Estimated by a model fitted to DFT

- cubic C in No. 227, Cl in an interstitial position neighboring H in an interstitial position: ML-predicted HSE binding energy (positive if they attract) (between neutral defects) 2.97 eV
- monoclinic Ga$_{2}$O$_{3}$, Mo at the Ga position neighboring Ta at the Ga position: ML-estimated HSE (remark: shallow levels aren't counted) transition level above valence band (+1/0) 3.89 eV
- ZrSiO4 in I41/amd, Al migration by the interstitial mechanism, zircon-type, charge +1: estimated r²SCAN migration barrier 1.27 eV
- zinc-blende CdTe, vacancy-assisted diffusion of substitutional N on Te sites, q = +3: surrogate r²SCAN migration barrier 1.24 eV
- diamond-cubic Si, vacancy-assisted diffusion of substitutional Fe on Si sites, q = -1: ML-predicted HSE migration barrier 1.36 eV
- wurtzite BeO, P at the O position neighboring the O self-interstitial: surrogate HSE (remark: shallow levels aren't counted) transition level above valence band (+1/0) 3.52 eV
- tetragonal O$_{2}$Zr, Au hopping between interstitial positions, q = +3: ML-estimated HSE migration barrier 2.25 eV
- zinc-blende Si$_{0.5}$Ge$_{0.5}$, B at the Si position neighboring O at the Si position, ordered alloy structure: ML-estimated HSE binding energy (positive if they attract) (Fermi level at the valence band's top) 0.62 eV
- cubic O$_{3}$Y$_{2}$ in No. 206, C at the O position neighboring Te at the O position: ML-predicted HSE (remark: shallow levels aren't counted) transition level above valence band (+6/+4) 2.14 eV
- wurtzite GaN, Sn at the Ga position neighboring Be in an interstitial position: surrogate HSE binding energy (positive if they attract) (Fermi level at the valence band's top) -1.06 eV
- monoclinic GaInO$_{4}$Zn in No. 10, Be at the Ga position neighboring the O self-interstitial, ordered alloy structure: surrogate HSE binding energy (positive if they attract) (between neutral defects) 1.19 eV
- rhombohedral perovskite AlLaO$_{3}$, Ca at the Al position neighboring Sc at the Al position: ML-predicted HSE binding energy (positive if they attract) (Ca_Al(+1) + Sc_Al(0) → Ca_Al–Sc_Al(+1)) 0.12 eV
- alpha-Al$_{2}$O$_{3}$ in No. 167, Ca at the Al position neighboring Zn at the Al position: ML-predicted HSE binding energy (positive if they attract) (between neutral defects) 0.58 eV
- 3C-GaP, Se at the P position neighboring W at the Ga position: ML-estimated HSE binding energy (positive if they attract) (Fermi level at mid-gap) 0 eV
- monoclinic HfO$_{2}$, Cd at the Hf position neighboring Li in an interstitial position: ML-HSE binding energy (positive if they attract) (Cd_Hf(0) + Li_i(+1) → Cd_Hf–Li_i(+1)) 0.46 eV
- wurtzite AlN in P63mc, In on Al's site next to interstitial Na: ML-HSE binding energy (positive if they attract) (In_Al(0) + Na_i(-1) → In_Al–Na_i(-1)) 0.87 eV
- 4H-CSi, Bi at the C position neighboring F at the C position: surrogate HSE binding energy (positive if they attract) (Fermi level at the conduction band's bottom) 1.93 eV
- α-quartz O$_{2}$Si, Ca at the Si position neighboring Be in an interstitial position: estimated HSE (remark: shallow levels aren't counted) transition level above valence band (0/-1) 6.35 eV
- anatase O$_{2}$Ti in No. 141, Ga at the Ti position neighboring Y at the Ti position: ML-estimated HSE binding energy (positive if they attract) (Fermi level at the host's own trapped hole's level) 0.5 eV
- cubic CaF$_{2}$, Mo at the Ca position neighboring Si at the F position: estimated HSE (remark: shallow levels aren't counted) transition level below conduction band (-1/-2) 2.02 eV
- bixbyite In2O3 in Ia-3, Ag on In's site next to Mg on In's site: ML-HSE binding energy (positive if they attract) (Fermi level at the conduction band's bottom) -0.72 eV
- zinc-blende AlAs, O hopping between interstitial positions, q = 0: ML-predicted HSE migration barrier 2.2 eV
- 2H-Se$_{2}$W, Sc at the W position neighboring Zr at the W position: ML-predicted HSE binding energy (positive if they attract) (Sc_W(+1) + Zr_W(0) → Sc_W–Zr_W(+1)) 0.74 eV
- Ge-I, substitutional Hf neighboring substitutional Zn: ML-estimated HSE binding energy (positive if they attract) (Hf_Ge(0) + Zn_Ge(-2) + h⁺ → Hf_Ge–Zn_Ge(-1)) 0.33 eV